# Approximate values from a learned model for real and hypothetical materials (not calculations)

Calculations on Mg4Pd7Pt (P-1) with ML-r2SCAN yield a net magnetic moment of 0.00 μB per atom.
With ML-r2SCAN+rVV10, we obtain for SnGeSiS6 (P-1) a vibrational free energy (600 K) of -117 meV/atom.